# Learned estimates of DFT results for real and hypothetical materials (not simulated directly)

When UAsRb in No. 129 is calculated with ML-r2SCAN+rVV10, the transport spin polarization P_t is 23 %. When CoCu6Pd2Pt5 in No. 2 is calculated with ML-DFT (r2SCAN), the transport spin polarization P_t is 35 %. When Y2MnZn6 in No. 225 is calculated with ML-DFT (r2SCAN), the transport spin polarization P_t is 15 %. We ran ML-DFT (r2SCAN) on Ce13In2 in P-1 and found that its transport spin polarization P_t is -23 %. When ScCoIr2B in No. 123 is calculated with ML-DFT (r2SCAN), the transport spin polarization P_t is -35 %. When K4Cu3Br10 in I4/mmm is calculated with ML-r2SCAN+U+rVV10, the transport spin polarization P_t is 7 %. When Y12TaMo3Rh8 in Immm is calculated with ML-DFT (r2SCAN), the transport spin polarization P_t is -1 %. We ran ML-DFT (r2SCAN) on Y5Cr5Sn6 in No. 38 and found that its transport spin polarization P_t is 5 %. When Ag3IrPd3PtO9 in No. 8 is calculated with ML-DFT (r2SCAN), the transport spin polarization P_t is -28 %. We ran ML-DFT (r2SCAN) on MnAl3As2 in No. 164 and found that its transport spin polarization P_t is 6 %. When Ra28ZnIn14Mo2N7O5 in No. 10 is calculated with ML-DFT (r2SCAN), the transport spin polarization P_t is -11 %. We ran ML-DFT (r2SCAN) on Ba6Li2CuPt3O18 in No. 8 and found that its transport spin polarization P_t is -93 %. When HfAlGaNi12W in No. 160 is calculated with ML-DFT (r2SCAN), the transport spin polarization P_t is 10 %. When AgCu2SiS4 in No. 121 is calculated with ML-DFT (r2SCAN), the transport spin polarization P_t is -32 %. We ran ML-DFT (r2SCAN) on La12TaCo6 in No. 164 and found that its transport spin polarization P_t is 1 %. When ScNi2 in Fd-3m is calculated with ML-DFT (r2SCAN), the transport spin polarization P_t is 2 %.